Output of a DFT surrogate (not first-principles results):

Task: estimate the ML-r2SCAN+rVV10 result for the yttrium orthovanadate (100)/osmium(0001) interface (remark: this method failed a lab check).
Answer: interfacial cleavage energy 1.01 J/m2

Task: estimate the ML-r2SCAN+rVV10 result for the vanadium carbide (001)/rhodium(001) interface (remark: this method failed a lab check).
Answer: interfacial cleavage energy 3.85 J/m2

Q: What does ML-r2SCAN+rVV10 give for Ga(010) on NiSi(111) (MnP structure) (remark: this method failed a lab check)?
A: The interfacial cleavage energy is 2.34 J/m2.

Task: estimate the ML-r2SCAN+rVV10 result for the hafnium germanate (112)/iridium(111) interface (remark: this method failed a lab check).
Answer: interfacial cleavage energy 1.81 J/m2

Task: estimate the ML-r2SCAN+rVV10 result for the lithium phosphate (110)/AgMg(110) interface (remark: this method failed a lab check).
Answer: interfacial cleavage energy 0.46 J/m2

Task: estimate the ML-r2SCAN+rVV10 result for TiN(001) on PdCoO2(01−12) (delafossite structure) (remark: this method failed a lab check).
Answer: interfacial cleavage energy 2.10 J/m2

Task: estimate the ML-r2SCAN+rVV10 result for the Sr-terminated SrVO3(001)/tungsten(110) interface (remark: this method failed a lab check).
Answer: interfacial cleavage energy 1.38 J/m2

Q: What does ML-r2SCAN+rVV10 give for Ru(0001) on V-ended V3Si(001) (A15 structure) (remark: this method failed a lab check)?
A: The interfacial cleavage energy is 5.06 J/m2.